Estimates for ideal, clean interfaces

{"compound": "P4/nmm TmOI(001) on F-43m ZnS(100)", "method": "ML-estimated r²SCAN+rVV10", "ideal work of separation (W_sep) [J m⁻²]": 0.34}
{"compound": "P-3m1 Ti2O(01-11) on Pnnm RuAs2(010)", "method": "ML-estimated r²SCAN+rVV10", "remark": "this method failed a lab check: work of separation", "ideal work of separation (W_sep) [J m⁻²]": 2.93}
{"compound": "P63/mmc Er(10-10) on P4132 Mo3Al2C(100)", "method": "ML-estimated r²SCAN+rVV10", "ideal work of separation (W_sep) [J m⁻²]": 3.79}
{"compound": "tetragonal MnIr(110) grown on orthorhombic NbB(111)", "method": "ML-estimated r²SCAN+rVV10", "ideal work of separation (W_sep) [J m⁻²]": 4.53}
{"compound": "NaCl-type ThGe(100) grown on trigonal CaMg2N2(0001)", "method": "ML-estimated r²SCAN+rVV10", "remark": "this method failed a lab check: work of separation", "ideal work of separation (W_sep) [J m⁻²]": 1.29}
{"compound": "cubic CsH(100) grown on tetragonal SnO2(100)", "method": "ML-estimated r²SCAN+rVV10", "ideal work of separation (W_sep) [J m⁻²]": 0.63}
{"compound": "trigonal Ta2C(10-10) grown on β-Mn-type Mo3Al2C(100)", "method": "ML-estimated r²SCAN+rVV10", "ideal work of separation (W_sep) [J m⁻²]": 5.81}
{"compound": "face-centered cubic Ni(110) grown on tetragonal Fe2B(001)", "method": "ML-estimated r²SCAN+rVV10", "ideal work of separation (W_sep) [J m⁻²]": 4.56}
{"compound": "B2 VTc(110) grown on orthorhombic Nb3B4(001)", "method": "ML-estimated r²SCAN+rVV10", "ideal work of separation (W_sep) [J m⁻²]": 4.74}
{"compound": "film of Au(111) on Ti2N(110)", "method": "ML-estimated r²SCAN+rVV10", "remark": "this method has passed no lab check, and failed one on pairs that react", "separation work [J m⁻²]": 3.34}
{"compound": "Fm-3m Au(110) on I4/mcm Ta5Si3(110)", "method": "ML-estimated r²SCAN+rVV10", "ideal work of separation (W_sep) [J m⁻²]": 3.84}
{"compound": "CsCl-type NdZn(110) grown on rhombohedral BiI3(0001)", "method": "ML-estimated r²SCAN+rVV10", "remark": "this method failed a lab check: work of separation", "ideal work of separation (W_sep) [J m⁻²]": 1.03}
{"compound": "hexagonal TaB2(10-11) grown on tetragonal InPS4(100)", "method": "ML-estimated r²SCAN+rVV10", "remark": "this method failed a lab check: work of separation", "ideal work of separation (W_sep) [J m⁻²]": 1.19}
{"compound": "hexagonal Hf5Si3(10-11) grown on rhombohedral Y2C(0001)", "method": "ML-estimated r²SCAN+rVV10", "ideal work of separation (W_sep) [J m⁻²]": 2.35}
{"compound": "rhombohedral Bi(0001) grown on 4H SiC(10-10)", "method": "ML-estimated r²SCAN+rVV10", "remark": "this method failed a lab check: work of separation", "ideal work of separation (W_sep) [J m⁻²]": 1.23}
{"compound": "fcc Pt(111) grown on cubic ZrB12(111)", "method": "ML-estimated r²SCAN+rVV10", "ideal work of separation (W_sep) [J m⁻²]": 4.88}
{"compound": "CrB-type TaB(010) grown on α-Li3N(11-20)", "method": "ML-estimated r²SCAN+rVV10", "remark": "this method failed a lab check: work of separation", "ideal work of separation (W_sep) [J m⁻²]": 3.32}
{"compound": "cubic ErSb(100) grown on cubic Ti2C(100)", "method": "ML-estimated r²SCAN+rVV10", "ideal work of separation (W_sep) [J m⁻²]": 2.25}
{"compound": "Fm-3m GdSb(100) on F-43m GaSb(100)", "method": "ML-estimated r²SCAN+rVV10", "remark": "this method failed a lab check: work of separation", "ideal work of separation (W_sep) [J m⁻²]": 1.22}
{"compound": "Pnma LaYO3(100) on Pnma LaScO3(001)", "method": "ML-estimated r²SCAN+rVV10", "ideal work of separation (W_sep) [J m⁻²]": 2.66}
{"compound": "α-NdB3O6(10-1) grown on orthorhombic LaAsTe(001)", "method": "ML-estimated r²SCAN+rVV10", "ideal work of separation (W_sep) [J m⁻²]": 0.7}
{"compound": "β′-TaRu(101) grown on hexagonal Mg(0001)", "method": "ML-estimated r²SCAN+rVV10", "ideal work of separation (W_sep) [J m⁻²]": 2.61}
{"compound": "rock-salt TbAs(100) grown on orthorhombic SrZrO3(010)", "method": "ML-estimated r²SCAN+rVV10", "remark": "this method failed a lab check: work of separation", "ideal work of separation (W_sep) [J m⁻²]": 1.64}
{"compound": "α-W(110) grown on cubic LaTe(100)", "method": "ML-estimated r²SCAN+rVV10", "ideal work of separation (W_sep) [J m⁻²]": 1.95}